Estimates for ideal, clean interfaces

Calculations on CsCl-type TiRe(110) on rhombohedral RbLaS2(10-11) with estimated r2SCAN+rVV10 (remark: this method failed a lab check: work of separation) yield a work of separation per unit area of 1.6 J m-2.
Calculations on F-43m TiNiSn(110) on C2/m Ga2O3(100) with estimated r2SCAN+rVV10 yield a work of separation per unit area of 1.3 J m-2.
With estimated r2SCAN+rVV10, we obtain for cubic Laves phase LuIr2(100) on cubic SrO(100) (remark: this method failed a lab check: work of separation) a work of separation per unit area of 1.9 J m-2.
Calculations on cubic TbHg(110) on half-Heusler TaRuSb(110) with estimated r2SCAN+rVV10 (remark: this method failed a lab check: work of separation) yield a work of separation per unit area of 2.6 J m-2.
With estimated r2SCAN+rVV10, we obtain for body-centered cubic K(111) on CsCl-type TiTc(100) a work of separation per unit area of 1.1 J m-2.
Calculations on Fddd TiSi2(111) on P4/mmm PdHg(101) with estimated r2SCAN+rVV10 yield a work of separation per unit area of 2.1 J m-2.
Calculations on P213 RhSi(111) on I4/mmm Bi2O2Te(112) with estimated r2SCAN+rVV10 (remark: this method failed a lab check: work of separation) yield a work of separation per unit area of 1.7 J m-2.
Calculations on cubic KMgF3(100) on NaCl-type LiI(100) with estimated r2SCAN+rVV10 yield a work of separation per unit area of 0.4 J m-2.
With estimated r2SCAN+rVV10, we obtain for cubic YSb(100) on trigonal HfS2(0001) (remark: this method failed a lab check: work of separation) a work of separation per unit area of 0.4 J m-2.
With estimated r2SCAN+rVV10, we obtain for hexagonal WB2(0001) on cubic ScSe(100) a work of separation per unit area of 2.5 J m-2.
Calculations on cubic ThN(100) on 4H SiC(11-20) with estimated r2SCAN+rVV10 (remark: this method failed a lab check: work of separation) yield a work of separation per unit area of 2.7 J m-2.
With estimated r2SCAN+rVV10, we obtain for orthorhombic Au2O3(110) on post-perovskite CaPtO3(001) a work of separation per unit area of 1.9 J m-2.
Calculations on P-3m1 Ho2O2Se(0001) on F-43m BAs(111)A with estimated r2SCAN+rVV10 yield a work of separation per unit area of 2.1 J m-2.
With estimated r2SCAN+rVV10, we obtain for cubic YPd3(111) on trigonal Sc2C(0001) a work of separation per unit area of 3.1 J m-2.
Calculations on body-centered cubic Nb(110) on cubic antiperovskite Ca3PN(110) with estimated r2SCAN+rVV10 (remark: this method failed a lab check: work of separation) yield a work of separation per unit area of 1.5 J m-2.
Calculations on trigonal Ti2O(01-11) on orthorhombic PbBr2(001) with estimated r2SCAN+rVV10 (remark: this method failed a lab check: work of separation) yield a work of separation per unit area of 1.2 J m-2.